Predictions of a model fitted to DFT for possibly hypothetical materials

amorphous Ge37Sb8As12Se43 by ML-HSE06 (remark: a learned potential made the glass) -> estimated band gap (tail states excluded) 1.68 eV
amorphous Ge8Si17Se75 by ML-r2SCAN+D3 (remark: a learned potential made the glass) -> estimated band gap (tail states excluded) 1.93 eV
amorphous Sc0.41Si0.34Al0.25O1.194N0.317 by ML-r²SCAN (remark: a learned potential made the glass) -> estimated band gap (tail states included) 3.28 eV
amorphous Ge24Sb20Te27Se29 by ML-r2SCAN+D3 (remark: a learned potential made the glass) -> estimated band gap (tail states excluded) 1.19 eV